Estimated by a model fitted to DFT

Within ML-predicted HSE06, Cu_i-Nb_C in 4H-silicon carbide (remark: shallow levels aren't counted) is found to have a (2+/+) level relative to the valence band maximum of 1.91 eV.

Within ML-predicted HSE06, Na_i-S_O in theta-aluminum oxide (remark: shallow levels aren't counted) is found to have a (+/-) level relative to the valence band maximum of 6.14 eV.